Estimated by a model fitted to DFT

## 4H-SiC (P63mc, No. 186), (As_C–Ti_Si) defect complex
estimated HSE06 hybrid DFT results
pair binding energy ((As_C-Ti_Si)[0] from As_C[+] + Ti_Si[−], > 0 is attractive): 1.14 eV

## baddeleyite-type HfO2, (As_Hf–Cu_Hf) defect complex
surrogate HSE06 hybrid DFT results
pair binding energy (neutral pair from neutral constituents, > 0 is attractive): 3.38 eV

## diamond cubic Si (Fd-3m), Al on Si's site next to interstitial N
surrogate HSE06 hybrid DFT results
pair binding energy ((Al_Si-N_i)[0] from Al_Si[−] + N_i[+], > 0 is attractive): 1.15 eV

## monoclinic ordered Hf0.5Zr0.5O2 (Pc, No. 7), (Ba_Zr–Si_Hf) defect complex, chemically ordered alloy
ML-estimated HSE06 hybrid DFT results
pair binding energy (Fermi level at the host's own trapped hole's level, > 0 is attractive): 0.57 eV

## β-Si3N4, (Sc_Si–Y_Si) defect complex
surrogate HSE06 hybrid DFT results
pair binding energy ((Sc_Si-Y_Si)[+] from Sc_Si[0] + Y_Si[+], > 0 is attractive): 0.56 eV

## beta-Ga2O3 (C2/m), interstitial Cu next to interstitial H
ML-predicted HSE06 hybrid DFT results
pair binding energy ((Cu_i-H_i)[2+] from Cu_i[+] + H_i[+], > 0 is attractive): -0.15 eV

## alpha-Al2O3 (R-3c), C on Al's site next to interstitial Cl
ML-HSE06 hybrid DFT results
pair binding energy (neutral pair from neutral constituents, > 0 is attractive): 3.79 eV

## wurtzite GaN, (O_N–Ta_Ga) defect complex
surrogate HSE06 hybrid DFT results
pair binding energy (neutral pair from neutral constituents, > 0 is attractive): 0.28 eV

## monoclinic ZrO2 (P21/c, No. 14), (Ag_Zr–Mg_Zr) defect complex
ML-HSE06 hybrid DFT results
pair binding energy ((Ag_Zr-Mg_Zr)[5−] from Ag_Zr[3−] + Mg_Zr[2−], > 0 is attractive): -0.83 eV

## quartz (SiO2) (P3221, No. 154), (Nb_Si–Vac_O) defect complex
ML-HSE06 hybrid DFT results
pair binding energy (Fermi energy at the conduction band edge, > 0 is attractive): 1.11 eV

## w-AlN, (Li_Al–Li_i) defect complex
ML-predicted HSE06 hybrid DFT results
pair binding energy (neutral pair from neutral constituents, > 0 is attractive): 5.87 eV

## CaF2 (Fm-3m), In on Ca's site next to interstitial Na
ML-HSE06 hybrid DFT results
pair binding energy ((In_Ca-Na_i)[0] from In_Ca[−] + Na_i[+], > 0 is attractive): 0.93 eV